Estimates for ideal, clean interfaces

## hexagonal SrPd5 (10-10)/cubic LaTe (100) junction
ML-r²SCAN+rVV10 results
work per unit area to separate the interface into two free surfaces: 2.73 J m-2

## NaCl-type InTe (100)/trigonal Ag2F (01-11) junction
ML-r²SCAN+rVV10 results
work per unit area to separate the interface into two free surfaces: 0.9 J m-2

## tetragonal Hf2Si (001)/orthorhombic Rb2P3 (001) junction
ML-r²SCAN+rVV10 results
remark: this method failed a lab check: work of separation
work per unit area to separate the interface into two free surfaces: 0.53 J m-2

## Ce (001) on a Mo-ended A15-type Mo3Si (110) substrate
ML-r²SCAN+rVV10 results
remark: this method has passed no lab check, and failed one on pairs that react
reversible work per unit area to separate the interface into two free surfaces: 3.86 J m-2

## Pm-3m TmMg(110) on P63/mmc BaAgSb(10-10)
ML-r²SCAN+rVV10 results
remark: this method failed a lab check: work of separation
work per unit area to separate the interface into two free surfaces: 1.1 J m-2

## orthorhombic ScGe (001)/orthorhombic La3TaO7 (110) junction
ML-r²SCAN+rVV10 results
remark: this method failed a lab check: work of separation
work per unit area to separate the interface into two free surfaces: 1.47 J m-2

## cubic Laves phase HfMo2 (111)/cubic TiW (110) [bcc (110)] junction
ML-r²SCAN+rVV10 results
work per unit area to separate the interface into two free surfaces: 5.1 J m-2

## tetragonal Ba2PbO4 (001)/cubic BeS (100) junction
ML-r²SCAN+rVV10 results
work per unit area to separate the interface into two free surfaces: 1.69 J m-2

## P63/mcm Sc5Ge3(10-10) on P63/mmc CuS(0001)
ML-r²SCAN+rVV10 results
work per unit area to separate the interface into two free surfaces: 3.7 J m-2

## C11b TaNi2 (110)/hexagonal NiSb (10-10) junction
ML-r²SCAN+rVV10 results
work per unit area to separate the interface into two free surfaces: 2.76 J m-2

## orthorhombic PtSi (100)/cubic LaMg2 (111) junction
ML-r²SCAN+rVV10 results
work per unit area to separate the interface into two free surfaces: 3.16 J m-2

## trigonal Ni2In3 (0001)/trigonal Mg4Ta2O9 (0001) junction
ML-r²SCAN+rVV10 results
remark: this method failed a lab check: work of separation
work per unit area to separate the interface into two free surfaces: 0.65 J m-2

## hexagonal Re (10-11)/cubic ScS (100) junction
ML-r²SCAN+rVV10 results
work per unit area to separate the interface into two free surfaces: 2.35 J m-2

## Im-3m V(110) on Fd-3m Bi2Ir2O7(110)
ML-r²SCAN+rVV10 results
work per unit area to separate the interface into two free surfaces: 5.55 J m-2

## trigonal MgAl2C2 (10-11)/chalcopyrite MgGeAs2 (110) junction
ML-r²SCAN+rVV10 results
work per unit area to separate the interface into two free surfaces: 1 J m-2

## CrB-type NiB (010)/cubic CsHgF3 (110) junction
ML-r²SCAN+rVV10 results
remark: this method failed a lab check: work of separation
work per unit area to separate the interface into two free surfaces: 1.06 J m-2

## tetragonal Pt2Si (100)/monoclinic Ga4GeO8 (20-1) junction
ML-r²SCAN+rVV10 results
remark: this method failed a lab check: work of separation
work per unit area to separate the interface into two free surfaces: 0.59 J m-2

## orthorhombic TiGe2 (010)/trigonal CaI2 (0001) junction
ML-r²SCAN+rVV10 results
remark: this method failed a lab check: work of separation
work per unit area to separate the interface into two free surfaces: 0.22 J m-2

## hexagonal Zr (10-10)/orthorhombic NiGe (011) junction
ML-r²SCAN+rVV10 results
work per unit area to separate the interface into two free surfaces: 4.62 J m-2

## cubic ZrRh3 (110)/orthorhombic perovskite LaCrO3 (001) junction
ML-r²SCAN+rVV10 results
remark: this method failed a lab check: work of separation
work per unit area to separate the interface into two free surfaces: 2.46 J m-2

## K (110) on a ζ-Fe2N-type V2C (111) substrate
ML-r²SCAN+rVV10 results
remark: this method has passed no lab check, and failed one on pairs that react
reversible work per unit area to separate the interface into two free surfaces: 0.96 J m-2

## rhombohedral Sb (0001)/hexagonal Ru7B3 (0001) junction
ML-r²SCAN+rVV10 results
work per unit area to separate the interface into two free surfaces: 2.78 J m-2

## orthorhombic Nb2B3 (010)/face-centered cubic Au (100) junction
ML-r²SCAN+rVV10 results
work per unit area to separate the interface into two free surfaces: 3.46 J m-2

## Pm-3m LaB6(111) on Fm-3m Tl2PtCl6(111)
ML-r²SCAN+rVV10 results
remark: this method failed a lab check: work of separation
work per unit area to separate the interface into two free surfaces: 0.64 J m-2

## R-3m MoB2(10-14) on P-3m1 MgBe2N2(0001)
ML-r²SCAN+rVV10 results
remark: this method failed a lab check: work of separation
work per unit area to separate the interface into two free surfaces: 1.28 J m-2

## cubic NaBr (100)/orthorhombic Ag3PS4 (100) junction
ML-r²SCAN+rVV10 results
work per unit area to separate the interface into two free surfaces: 0.28 J m-2

## orthorhombic LaRh (001)/tetragonal MgH2 (110) junction
ML-r²SCAN+rVV10 results
remark: this method failed a lab check: work of separation
work per unit area to separate the interface into two free surfaces: 1.39 J m-2

## CdI2-type PdTe2 (0001)/cubic InP (111)A junction
ML-r²SCAN+rVV10 results
remark: this method failed a lab check: work of separation
work per unit area to separate the interface into two free surfaces: 0.86 J m-2

## orthorhombic ZrSi (001)/rhombohedral B13C2 (0001) junction
ML-r²SCAN+rVV10 results
work per unit area to separate the interface into two free surfaces: 3.19 J m-2

## hexagonal Ti (10-11)/rhombohedral SrCN2 (01-12) junction
ML-r²SCAN+rVV10 results
remark: this method failed a lab check: work of separation
work per unit area to separate the interface into two free surfaces: 1.32 J m-2

## cubic Fe (110)/C49 ZrSi2 (021) junction
ML-r²SCAN+rVV10 results
work per unit area to separate the interface into two free surfaces: 3.68 J m-2

## orthorhombic LaYO3 (001)/monoclinic BaBiO3 (10-1) junction
ML-r²SCAN+rVV10 results
work per unit area to separate the interface into two free surfaces: 1.73 J m-2